Surrogate-model predictions

Task: estimate the estimated HSE06 result for the molybdenum-titanium pair (MoIn–TiIn) in cubic diindium trioxide (remark: shallow levels aren't counted).
Answer: (3+/4+) CTL above the VBM 1.4 eV

Q: What does ML-predicted HSE06 give for the magnesium-sodium pair (Mg_{Sn}–Na_{i}) in rutile tin(IV) oxide (P4_2/mnm, tetragonal) (remark: shallow levels aren't counted)?
A: The (0/1+) CTL above the VBM is 0.57 eV.

Q: What does estimated HSE06 give for the arsenic-lithium pair (As_{Hf}–Li_{i}) in monoclinic hafnium(IV) oxide (remark: shallow levels aren't counted)?
A: The (0/2+) CTL above the VBM is 3.03 eV.

Q: What does ML-estimated HSE06 give for the selenium-tantalum pair (SeSi–TaSi) in Si (elemental silicon) (remark: shallow levels aren't counted)?
A: The (0/1+) CTL above the VBM is 0.92 eV.

Task: estimate the ML-HSE06 result for the carbon-chromium pair (C_{i}–Cr_{i}) in cubic diamond (carbon) (remark: shallow levels aren't counted).
Answer: (0/1+) CTL above the VBM 2.64 eV

Q: What does ML-estimated HSE06 give for W on C's site next to Zn on Si's site in 4H-SiC (P63mc) (remark: shallow levels aren't counted)?
A: The (1-/0) CTL above the VBM is 2.79 eV.

Q: What does ML-predicted HSE06 give for Hf on Y's site next to interstitial Be in cubic Y2O3 (Ia-3) (remark: shallow levels aren't counted)?
A: The (0/1+) CTL above the VBM is 5.1 eV.

Q: What does ML-predicted HSE06 give for Te on P's site next to interstitial Fe in zinc-blende GaP (F-43m) (remark: shallow levels aren't counted)?
A: The (1+/2+) CTL above the VBM is 0.65 eV.

Task: estimate the ML-estimated HSE06 result for the carbon-sodium pair (CZr–NaZr) in monoclinic zirconium(IV) oxide (P2_1/c, monoclinic) (remark: shallow levels aren't counted).
Answer: (3-/1-) CTL above the VBM 1.88 eV

Task: estimate the ML-HSE06 result for the carbon-rhenium pair (CO–ReCu) in cuprite (red copper oxide) (remark: shallow levels aren't counted).
Answer: (0/1+) CTL above the VBM 0.62 eV

Task: estimate the estimated HSE06 result for the potassium-oxygen pair (K_{i}–O_{i}) in α-quartz silicon(IV) oxide (remark: shallow levels aren't counted).
Answer: (1-/0) CTL above the VBM 3.25 eV

Task: estimate the ML-estimated HSE06 result for a tungsten-on-germanium substitution complexed with vanadium at an interstitial site in rutile germanium(IV) oxide (P4_2/mnm, tetragonal) (remark: shallow levels aren't counted).
Answer: (1-/0) CTL above the VBM 3.72 eV

Q: What does estimated HSE06 give for Sr on B's site next to interstitial Na in BN (F-43m) (remark: shallow levels aren't counted)?
A: The (1+/2+) CTL above the VBM is 0.28 eV.

Task: estimate the estimated HSE06 result for the carbon-carbon pair (C_{Ge}–C_{i}) in Ge (germanium) (remark: shallow levels aren't counted).
Answer: (1-/0) CTL above the VBM 0.73 eV

Q: What does surrogate HSE06 give for the carbon-antimony pair (CO–SbZr) in zircon-type ZrSiO4 (remark: shallow levels aren't counted)?
A: The (0/1+) CTL above the VBM is 2.91 eV.

Task: estimate the ML-predicted HSE06 result for the boron-scandium pair (BHf–ScSi) in zircon-type hafnium(IV) silicate (remark: shallow levels aren't counted).
Answer: (2-/1-) CTL above the VBM 1.83 eV